Surrogate-model predictions

zinc-blende GaP (F-43m), Hf_Ga-V_P pair; estimated HSE06; binding energy associated with Hf_Ga(+1) + v_P(-3) → Hf_Ga–v_P(-2) 1.99 eV
InGaZnO4 (P2/m), migration of interstitial P, ordered crystalline, charge +3; ML-r2SCAN; migration barrier 1.75 eV
monoclinic HfO2 (P21/c), extra, interstitial manganese atom beside a hydrogen atom at an interstitial site; ML-estimated HSE06; stabilization energy of the pair in H_i(-1) + Mn_i(0) → H_i–Mn_i(-1) 0.47 eV
cubic Y2O3, Hf_Y-Ni_i pair; estimated HSE06; fixed-charge binding energy (q = +1) 0.25 eV
corundum (Al2O3), nearest-neighbor pair of zinc substituting for aluminum and iron substituting for aluminum; estimated HSE06; energy lowering upon pairing, Fe_Al(+1) + Zn_Al(0) → Fe_Al–Zn_Al(+1) 0.63 eV
c-Si, nearest-neighbour pair of one Li atom in an interstitial position and the N interstitial; ML-estimated HSE06 (remark: shallow levels aren't counted); +1/0 level, VBM-referenced 0.17 eV
cuprite Cu2O, complex of substitutional aluminum on the copper sublattice and interstitial manganese; ML-HSE06 (remark: shallow levels aren't counted); transition level above valence band (+2/+1) 0.67 eV
C (Fd-3m), complex of a Be atom occupying a C site and interstitial F; ML-estimated HSE06 (remark: shallow levels aren't counted); thermodynamic 0/-1 level above the valence band 0.93 eV
β-Ga2O3, nearest-neighbor pair of a Ga_i interstitial and a fluorine atom occupying an oxygen site; ML-predicted HSE06; Fermi-level-dependent binding energy at the host's own trapped hole's level -1.16 eV
bixbyite In2O3 (Ia-3), P at a site normally held by In and an extra F atom between lattice sites side by side; ML-HSE06; binding energy in the neutral charge state 2.62 eV
rhombohedral YOF, Na_Y with a neighbouring V_Y, q = -5; ML-predicted HSE06; hopping barrier for long-range diffusion 2.59 eV
Si2N2O (Cmc21), As_Si-W_Si complex; ML-predicted HSE06; defect-pair binding energy for As_Si(+1) + W_Si(0) → As_Si–W_Si(+1) 0.35 eV
BeO (P63mc), arsenic migration by the interstitial mechanism, wurtzite, charge +1; surrogate HSE06; hopping barrier for long-range diffusion 1.24 eV
fluorite CaF2, one Sn atom in place of a host Ca atom directly beside Zn on the Ca sublattice; ML-predicted HSE06; complex binding energy, Sn_Ca(0) + Zn_Ca(-2) → Sn_Ca–Zn_Ca(-2) 0.85 eV
CuAu-I ordered InGaAs2 (P-4m2), Ga on As's site next to Ge on Ga's site, an ordered alloy; surrogate HSE06; binding energy (positive if they attract) (between neutral defects) 1.17 eV
zinc-blende GaAs (F-43m), In_Ga-Zr_Ga pair; surrogate HSE06; neutral binding energy 0 eV
m-ZrO2, nearest-neighbor pair of interstitial Cu and substitutional P on the Zr sublattice; ML-estimated HSE06 (remark: shallow levels aren't counted); ε(+3/+2) measured down from the conduction band edge 3.05 eV
HfZrO4 (Pc), single F interstitial in the first coordination shell of I on the O sublattice, an ordered alloy; estimated HSE06; energy released by the reaction I_O(+3) + F_i(+1) → I_O–F_i(+4) 1.34 eV
wurtzite GaN, extra, interstitial N atom beside a Ca atom occupying a Ga site; ML-predicted HSE06; binding energy (positive if they attract) (between neutral defects) 2.41 eV
α-quartz SiO2, Fe_Si-N_O pair; ML-HSE06; charge-conserving binding energy for Fe_Si(0) + N_O(+1) → Fe_Si–N_O(+1) 1.53 eV
GeO2 (P42/mnm), C migration by the interstitial mechanism, rutile, charge +2; ML-r2SCAN; activation energy for migration 1.58 eV
BN, diffusing Lu interstitials in charge state +3, hexagonal; ML-HSE06; migration enthalpy 0.77 eV
ZnSe, interstitial Zr atom [+2], zinc-blende; ML-r2SCAN; kinetic barrier to long-range diffusion 1.31 eV
wurtzite ZnO, B_Zn substitution paired with gallium at a zinc site; surrogate HSE06; reaction energy gain for B_Zn(+1) + Ga_Zn(+1) → B_Zn–Ga_Zn(+2) -0.47 eV